Ti6As4Pb5O30 (space group C2/m) by ML-DFT (r2SCAN) → elastic anisotropy index Aᵁ 0.47
UB2N (space group I4/mmm) by ML-DFT (r2SCAN) → bare Drude plasma energy 1.90 eV
LaMg3As3 (101) surface (space group Pnma), from the bulk band edges by ML-r2SCAN+rVV10 → electron affinity 2.95 eV
CdNiF4 (space group R-3c) by ML-DFT (r2SCAN) → frequency of the strongest IR mode 373 cm-1
Ba4Y9Mn3Ru6 (space group Pmm2) by ML-DFT (r2SCAN) → absorptive part ε2 of the complex permittivity for 633 nm light 18.0
ReCoAs (space group C2/m) by ML-DFT (r2SCAN) → magnitude of the spin polarisation P at the Fermi energy 0.1 %
Sr2Ti9Ni2Ge2N8 (space group C2/m) by ML-DFT (r2SCAN) → E_coh 5.83 eV/atom
Y2Cu3Zn8Ga6 (space group R-3m) by ML-DFT (r2SCAN) → energy change from FM to the most stable non-FM ordering -1 meV per magnetic atom
Sr2Pd3Ga4Ge (space group P-4m2) by ML-DFT (r2SCAN) → ratio of absorption cross-section to particle volume for a small sphere suspended in water at wavelengths of 700 to 1350 nm 4.52 μm²/μm³
C5H3CuFN3S (space group P21/c) by ML-r2SCAN+rVV10 → splitting between the lowest and second-lowest conduction bands 0.01 eV
SrGa4Mn2 (space group Immm) by ML-DFT (r2SCAN) → E_coh 3.13 eV/atom
Mg3Co2Mo3 (space group P-62m) by ML-DFT (r2SCAN) (remark: probably metallic, and in good metals electrons carry most of the heat) → minimum phonon thermal conductivity 1.02 W/mK
Ca3WO6 (space group R-3) by ML-DD-r2SCANH with spin-orbit coupling → DD-r²SCANH direct–fundamental gap difference Eg,dir − Eg 0.050 eV
La4N2Se2O (space group C2/m) by ML-DFT (r2SCAN) → summed IR intensity ΣI_IR 9885 km/mol
Ba2Cu3O5 (space group Cmmm) by ML-DFT (r2SCAN) → C11 245 GPa
Ca7OBr12 (space group R-3) by ML-r2SCAN+rVV10 → electron effective mass along c 0.45 mₑ